Rough figures, taken from calculations and perturbed at random

approximate HSE06 hybrid DFT gives In on Hf's site next to Ta on Hf's site in monoclinic HfO2 in P21/c a complex binding energy (n-type limit, EF = Ec, energy cost of separating the pair) of 0.18 eV.
approximate HSE06 hybrid DFT predicts that a La–vacancy defect pair (La_Zr–V_O) in m-ZrO2 has a complex binding energy (La_Zr′ + V_O^• → (La_Zr–V_O)^×, energy cost of separating the pair) of 0.86 eV.
approximate r2SCAN meta-GGA predicts that Sb_i migration in AlLaO3 in R-3c (rhombohedral, charge state +1) (remark: r2SCAN's barrier changed by -0.58 eV from the smaller supercell to the larger, so it may not be converged in the cell's size; The lowest form's or the saddle's largest moves, in the smaller cell and then in HSE06, add up to over 0.8 Å, so HSE06's value is less sure) has a migration energy (Em) for three-dimensional transport of 2.01 eV.
approximate HSE06 hybrid DFT gives a N–Si defect pair (N_O–Si_In) in bixbyite In2O3 (remark: the host may rearrange around N_O–Si_In(+2)) a (0/2+) defect level above the top of the valence band of 1.58 eV.
approximate HSE06 hybrid DFT gives a Cl–N defect pair (Cl_O–N_O) in α-Al2O3 in R-3c (remark: Cl_O–N_O(+4) may not be converged; the host may rearrange around Cl_O–N_O(+4); N_O(+4) may not be converged) a complex binding energy (p-type limit, EF = Ev, energy cost of separating the pair) of -0.75 eV.
approximate HSE06 hybrid DFT gives a F–Ti defect pair (F_C–Ti_Si) in 4H-SiC in P63mc a complex binding energy (F_C^× + Ti_Si^× → (F_C–Ti_Si)^×, energy cost of separating the pair) of 1.42 eV.
approximate HSE06 hybrid DFT predicts that Sb migration by the interstitial mechanism in Si3N4 in P63/m (β-phase, charge +1) has a barrier to migration in the [0 0 1] direction of 0.3 eV.
approximate HSE06 hybrid DFT gives Si on Al's site next to Ti on Al's site in wurtzite AlN in P63mc a complex binding energy (neutral pair from neutral constituents, energy cost of separating the pair) of 1.69 eV.
approximate HSE06 hybrid DFT gives As on N's site next to P on N's site in wurtzite GaN in P63mc a (+/2+) defect level above the top of the valence band of 1.3 eV.
approximate r2SCAN meta-GGA predicts that diffusion of the Ga_Si-V_Si complex in Si in Fd-3m (diamond-cubic, charge state -1, unpaired electrons: 2) has a migration energy (Em) for three-dimensional transport of 1.44 eV.
approximate HSE06 hybrid DFT gives a Ta–H defect pair (Ta_Sn–H_i) in rutile SnO2 a complex binding energy (EF = Ev + Eg/2, energy cost of separating the pair) of -0.27 eV.
approximate HSE06 hybrid DFT predicts that a W–vacancy defect pair (W_Hf–V_Hf) in ZrHfO4 in Pc (ordered mixed crystal) (remark: the host may rearrange around W_Hf–v_Hf(+1); W_Hf–v_Hf can rearrange into a lower defect; a level of W_Hf–v_Hf may be missing) has a (2-/+) defect level above the top of the valence band of 1.52 eV.
approximate HSE06 hybrid DFT predicts that a C–Hf defect pair (C_O–Hf_Ga) in β-Ga2O3 (remark: the host may rearrange around C_O–Hf_Ga(+2)) has a (+/2+) defect level above the top of the valence band of 2.19 eV.
approximate HSE06 hybrid DFT predicts that a B–vacancy defect pair (B_Si–V_O) in alpha-quartz SiO2 in P3221 has a complex binding energy (B_Si′ + V_O^× → (B_Si–V_O)′, energy cost of separating the pair) of 0.21 eV.
approximate HSE06 hybrid DFT gives an Al–vacancy defect pair (Al_Ge–V_O) in α-quartz GeO2 in P3121 a (0/+) defect level above the top of the valence band of 4.37 eV.
approximate HSE06 hybrid DFT predicts that the Sn–vacancy pair (Sn_C–V_C) in diamond (C) has a (-/0) defect level below the bottom of the conduction band of 2.99 eV.